Machine-learning estimates, not calculations

compound & method & ideal work of separation [J m⁻²] \\
\hline
SnO(001) on a RuGe(100) substrate & surrogate r²SCAN+rVV10 & 1.31 \\